Machine-learning estimates, not calculations

| formula | theory | remark | result |
|---|---|---|---|
| Sn (100) in contact with LiYF₄ (112) | ML-predicted r2SCAN+rVV10 | this method failed a lab check: a work of adhesion's change between two substrates | reversible work per unit area to separate the interface into two free surfaces 0.28 J/m2 |
| bct In (110)/orthorhombic SrGa₂Te₄ (010) | ML-predicted r2SCAN+rVV10 | this method failed a lab check: work of separation | work per unit area to separate the interface into two free surfaces 0.45 J/m2 |
| trigonal TiSe₂ (0001)/D0a Cu₃Al (100) | ML-predicted r2SCAN+rVV10 | - | work per unit area to separate the interface into two free surfaces 0.99 J/m2 |
| Pmmn Ag3Sn(100) on Fm-3m YP(100) | ML-predicted r2SCAN+rVV10 | - | work per unit area to separate the interface into two free surfaces 1.08 J/m2 |
| hexagonal Mg (10-11)/CsCl-type VTc (110) | ML-predicted r2SCAN+rVV10 | - | work per unit area to separate the interface into two free surfaces 2.77 J/m2 |
| tetragonal MoO₂ (100)/monoclinic NbSb₂ (10-1) | ML-predicted r2SCAN+rVV10 | - | work per unit area to separate the interface into two free surfaces 0.64 J/m2 |
| F-43m BP(110) on Fm-3m PbTe(100) | ML-predicted r2SCAN+rVV10 | - | work per unit area to separate the interface into two free surfaces 0.85 J/m2 |
| cubic FeNi₃ (111)/tetragonal V₈N (100) | ML-predicted r2SCAN+rVV10 | - | work per unit area to separate the interface into two free surfaces 5.6 J/m2 |
| tetragonal Mo₂N (100)/face-centered cubic Pt (110) | ML-predicted r2SCAN+rVV10 | - | work per unit area to separate the interface into two free surfaces 4.05 J/m2 |
| R-3m Ca2AsI(10-14) on R-3m B6As(10-11) | ML-predicted r2SCAN+rVV10 | - | work per unit area to separate the interface into two free surfaces 1.11 J/m2 |
| I4/mcm W5Si3(100) on P4/nmm ZrSiS(001) | ML-predicted r2SCAN+rVV10 | - | work per unit area to separate the interface into two free surfaces 1.48 J/m2 |
| P63/mmc TiSe(10-10) on F-43m AgI(110) | ML-predicted r2SCAN+rVV10 | this method failed a lab check: work of separation | work per unit area to separate the interface into two free surfaces 0.58 J/m2 |
| AlB2-type ThNi₂ (10-10)/cubic SrF₂ (110) | ML-predicted r2SCAN+rVV10 | this method failed a lab check: work of separation | work per unit area to separate the interface into two free surfaces 1.08 J/m2 |
| cubic Ge (100)/cubic K₂Se (111) | ML-predicted r2SCAN+rVV10 | - | work per unit area to separate the interface into two free surfaces 0.58 J/m2 |
| Pm-3m Cu3Au(111) on Pnma Ca2Sn(100) | ML-predicted r2SCAN+rVV10 | this method failed a lab check: work of separation | work per unit area to separate the interface into two free surfaces 1.52 J/m2 |
| Fm-3m TiN(100) on C2/m Hf2Te(100) | ML-predicted r2SCAN+rVV10 | - | work per unit area to separate the interface into two free surfaces 1.64 J/m2 |
| Fd-3m SrPd2(111) on P63/mmc MoS2(0001) | ML-predicted r2SCAN+rVV10 | this method failed a lab check: work of separation | work per unit area to separate the interface into two free surfaces 1.24 J/m2 |
| cubic Nb₃Sn (100)/cubic In₂O₃ (100) | ML-predicted r2SCAN+rVV10 | this method failed a lab check: work of separation | work per unit area to separate the interface into two free surfaces 3.57 J/m2 |
| cubic Tl₂PtCl₆ (110)/rhombohedral AlF₃ (10-14) | ML-predicted r2SCAN+rVV10 | - | work per unit area to separate the interface into two free surfaces 0.61 J/m2 |
| P63/mmc Cd(0001) on R-3m Ti5Al2C3(0001) | ML-predicted r2SCAN+rVV10 | - | work per unit area to separate the interface into two free surfaces 3.18 J/m2 |
| TiSi₂ (010) (Cmcm)/cubic TaC (100) | ML-predicted r2SCAN+rVV10 | - | work per unit area to separate the interface into two free surfaces 2.66 J/m2 |
| γ-Ni (100)/face-centered cubic Pt (111) | ML-predicted r2SCAN+rVV10 | - | work per unit area to separate the interface into two free surfaces 4.87 J/m2 |
| orthorhombic Fe₃Al₂Si₄ (010)/orthorhombic TiSi (110) | ML-predicted r2SCAN+rVV10 | - | work per unit area to separate the interface into two free surfaces 2.93 J/m2 |
| Pm-3m FeNi3(110) on Pnma SrGd2O4(001) | ML-predicted r2SCAN+rVV10 | this method failed a lab check: work of separation | work per unit area to separate the interface into two free surfaces 1.67 J/m2 |